Estimated by a model fitted to DFT

Pm-3m NbRh3(100) on Pm-3m TiIr3(111) by ML-r2SCAN+rVV10 → ideal work of separation 5.5 J/m^2
cubic PdCu3(100)/tetragonal Hf5Te4(100) by ML-r2SCAN+rVV10 → ideal work of separation 1.7 J/m^2
I-42d AgGaSe2(110) on C2/m MgMoO4(110) by ML-r2SCAN+rVV10 → ideal work of separation 0.4 J/m^2
monoclinic YNbO4(010)/vacancy-ordered double perovskite Cs2ZrCl6(100) by ML-r2SCAN+rVV10 → ideal work of separation 0.2 J/m^2
TiSi2(021) (Cmcm)/cubic LaRu2(110) by ML-r2SCAN+rVV10 → ideal work of separation 4.1 J/m^2
η′-Cu6Sn5(110)/tetragonal TiAl(001) by ML-r2SCAN+rVV10 → ideal work of separation 3.9 J/m^2
tetragonal V3B2(201)/cubic BaSnO3(110) by ML-r2SCAN+rVV10 (remark: this method failed a lab check: work of separation) → ideal work of separation 3.5 J/m^2
Fm-3m YB12(111) on P6/mmm SrPd5(0001) by ML-r2SCAN+rVV10 → ideal work of separation 4.6 J/m^2
orthorhombic ScSi(010)/cubic LiBr(100) by ML-r2SCAN+rVV10 (remark: this method failed a lab check: work of separation) → ideal work of separation 0.5 J/m^2
Ni(111)/C49-structured TiSi2(010) by ML-r2SCAN+rVV10 (remark: this method has passed no lab check, and failed one on pairs that react) → ideal work of separation 4.3 J/m^2
tetragonal InGaAs2(001) [zincblende (100)]/cubic MgAl2O4(100) by ML-r2SCAN+rVV10 → ideal work of separation 1.3 J/m^2
monoclinic HfSe3(001)/tetragonal AgTcO4(001) by ML-r2SCAN+rVV10 → ideal work of separation 0.3 J/m^2